## amorphous Hf54Ti31N15 oxide
ML-r2SCAN+rVV10 results
remark: a learned potential made the glass
Young's modulus: 131 GPa

## amorphous 46.7HfO2–19.8Ga2O3–33.5SnO2 (mol%)
ML-r2SCAN+rVV10 results
remark: a learned potential made the glass
Young's modulus: 134 GPa

## amorphous C34B38H15N13 at 2.471 g/cm³
ML-r2SCAN+rVV10 results
remark: a learned potential made the glass
Young's modulus: 310 GPa

## amorphous 73TeO2–21SiO2–6ZrO2 (mol%)
ML-r2SCAN+rVV10 results
remark: a learned potential made the glass
Young's modulus: 50.2 GPa

## amorphous Si12Ge17Te65Se6
ML-r2SCAN+rVV10 results
remark: a learned potential made the glass
Young's modulus: 18.8 GPa

## amorphous 79HfO2–21BaO (mol%)
ML-r2SCAN+rVV10 results
remark: a learned potential made the glass
Young's modulus: 107 GPa

## amorphous Al21In17S57Se5
ML-r2SCAN+rVV10 results
remark: a learned potential made the glass
Young's modulus: 44.2 GPa

## amorphous 92.3Ta2O5–7.7ZrO2 (mol%)
ML-r2SCAN+rVV10 results
remark: a learned potential made the glass
Young's modulus: 93 GPa

## amorphous 96.4MgO–3.6Ta2O5 (mol%)
ML-r2SCAN+rVV10 results
remark: a learned potential made the glass
Young's modulus: 127 GPa

## amorphous 71.8ZrO2–17.3Ta2O5–10.9Nb2O5 (mol%)
ML-r2SCAN+rVV10 results
remark: a learned potential made the glass
Young's modulus: 114 GPa

## amorphous Hf84Al16 oxide
ML-r2SCAN+rVV10 results
remark: a learned potential made the glass
Young's modulus: 154 GPa

## amorphous Bi59Ti41
ML-r2SCAN results
remark: a learned potential made the glass; the modulus is about 15% above a fully relaxed glass's
Young's modulus: 44.6 GPa